Estimated by a model fitted to DFT

{"formula": "crystalline InGaZnO4, with Ga and Zn ordered in rows", "case": "lithium at a zinc site paired with antimony on the gallium site", "xc": "ML-HSE06", "binding energy (attraction positive) for Li_Zn(-1) + Sb_Ga(+2) → Li_Zn–Sb_Ga(+1) [eV]": 0.84}
{"formula": "rutile GeO2", "sg": "P42/mnm", "case": "S on the O sublattice and one Al atom in place of a host Ge atom side by side", "xc": "estimated HSE06", "binding energy (positive if they attract) (Al_Ge(-1) + S_O(+2) → Al_Ge–S_O(+1)) [eV]": 1.06}
{"formula": "zinc-blende GaP", "case": "F interstitial beside a F atom occupying a P site", "xc": "ML-predicted HSE06", "fixed-charge binding energy (q = +1) [eV]": 2.54}
{"formula": "molybdenite (MoS2)", "sg": "P63/mmc", "case": "extra K atom between lattice sites as a nearest neighbour of the Be_Mo substitutional defect", "xc": "ML-predicted HSE06", "binding energy of the pair in charge state -2 [eV]": 1.54}